Machine-learning estimates, not calculations

At the ML-predicted r²SCAN+rVV10 level, P-421m BaTe3(101) on Pnma BaCl2(001) shows a work of separation of 0.51 J/m².
According to ML-predicted r²SCAN+rVV10, the orthorhombic ditungsten carbide (101)/hcp lutetium(0001) interface has a work of separation of 4.56 J/m².
According to ML-predicted r²SCAN+rVV10, Fd-3m LaRu2(100) on C2/c Cu6Sn5(001) has a work of separation of 2.87 J/m².
According to ML-predicted r²SCAN+rVV10, Im-3m Ta(110) on Cmcm HfGe2(021) has a work of separation of 3.64 J/m².
According to ML-predicted r²SCAN+rVV10, lithium(110)/WSi-terminated W5Si3-type pentatungsten trisilicide (110) (remark: this method has passed no lab check, and failed one on pairs that react) has a work of separation of 2.36 J/m².
According to ML-predicted r²SCAN+rVV10, the MoSi2-type OsAl$_2$(001)/rhombohedral germanium telluride (11$\bar{2}$0) interface has a work of separation of 1.4 J/m².
According to ML-predicted r²SCAN+rVV10, Fm-3m RbI(100) on Pna21 BiInO3(110) has a work of separation of 0.39 J/m².
According to ML-predicted r²SCAN+rVV10, the rhombohedral bismuth(01$\bar{1}$2)/cubic vanadium nitride (100) interface has a work of separation of 0.88 J/m².
According to ML-predicted r²SCAN+rVV10, nickel monoaluminide (110)/rock salt-type vanadium carbide (110) (remark: this method has passed no lab check, and failed one on pairs that react) has a work of separation of 3.82 J/m².
At the ML-predicted r²SCAN+rVV10 level, the cubic ZrIr$_3$(111)/cubic iridium(111) interface shows a work of separation of 5.81 J/m².
According to ML-predicted r²SCAN+rVV10, P63/mmc AuSn(10-10) on P63/mmc WSe2(0001) (remark: this method failed a lab check: work of separation) has a work of separation of 0.4 J/m².
At the ML-predicted r²SCAN+rVV10 level, the cubic sodium chloride (110)/tetragonal barium tungstate (001) interface shows a work of separation of 0.54 J/m².
According to ML-predicted r²SCAN+rVV10, the tetragonal CuAu(101)/body-centered tetragonal indium(001) interface has a work of separation of 1.84 J/m².
At the ML-predicted r²SCAN+rVV10 level, the orthorhombic platinum silicide (011)/tetragonal barium trisulfide (101) interface (remark: this method failed a lab check: work of separation) shows a work of separation of 1.09 J/m².
According to ML-predicted r²SCAN+rVV10, iron(110)/N-terminated ε-Fe2N-type ditantalum nitride ($\bar{1}$2$\bar{1}$1) (remark: this method has passed no lab check, and failed one on pairs that react) has a work of separation of 3.81 J/m².
According to ML-predicted r²SCAN+rVV10, the cubic actinium dihydride (110)/orthorhombic barium zinc fluoride (010) interface (remark: this method failed a lab check: work of separation) has a work of separation of 1.25 J/m².
At the ML-predicted r²SCAN+rVV10 level, the tantalum nitride (10$\bar{1}$0) [P$\bar{6}$m2]/tetragonal strontium orthotitanate (001) interface (remark: this method failed a lab check: work of separation) shows a work of separation of 0.65 J/m².
According to ML-predicted r²SCAN+rVV10, the rhombohedral aluminum fluoride (01$\bar{1}$2)/orthorhombic AlGaN$_2$(010) [wurtzite (10-10)] interface has a work of separation of 1.01 J/m².
At the ML-predicted r²SCAN+rVV10 level, the tetragonal V$_3$B$_2$(110)/hexagonal tungsten diselenide (0001) interface (remark: this method failed a lab check: work of separation) shows a work of separation of 1.77 J/m².
According to ML-predicted r²SCAN+rVV10, Pt(001) on ZrSi(111) (FeB structure) (remark: this method has passed no lab check, and failed one on pairs that react) has a work of separation of 5.13 J/m².
At the ML-predicted r²SCAN+rVV10 level, P63/mmc Ru(10-10) on Cmc21 Ca3Ti2O7(100) (remark: this method failed a lab check: work of separation) shows a work of separation of 1.46 J/m².
At the ML-predicted r²SCAN+rVV10 level, the tetragonal barium trisulfide (101)/trigonal selenium(10$\bar{1}$0) interface shows a work of separation of 0.33 J/m².
At the ML-predicted r²SCAN+rVV10 level, Im-3m V(100) on P6/mmm TiB2(0001) shows a work of separation of 6.89 J/m².
At the ML-predicted r²SCAN+rVV10 level, the hexagonal hafnium(10$\bar{1}$1)/cubic barium zirconate (110) interface (remark: this method failed a lab check: work of separation) shows a work of separation of 2.23 J/m².